These calculated values have been blurred a little, so none is exact

- monoclinic HfO2 (P21/c), fluorine-titanium pair (FO–TiHf): approximate HSE06 E_bind (neutral defects, isolated defects minus complex) 2.18 eV